# Properties predicted by machine learning for known or invented materials (not calculations)

ML-r²SCAN predicts that Ba6SrGe6O19 (C2) (remark: without LO-TO splitting) has a top zone-centre optical mode of 834 cm⁻¹.

ML-r²SCAN gives YGeSi4 (Pnnm) an incompressibility of 87 GPa.

ML-r²SCAN predicts that La<sub>2</sub>MgNi<sub>2</sub> (No. 71) has an electrical resistivity at 300 K of 66 μΩ cm.

ML-HSE06 with spin–orbit coupling predicts that the ZnCdSe (Zn fraction 0.1875)/In<sub>0.4375</sub>Al<sub>0.5625</sub>As<sub>0.6875</sub>Sb<sub>0.3125</sub> heterojunction on a (001) InP substrate (remark: this method failed a lab check) has a hole barrier from the first layer into the second layer of -0.97 eV.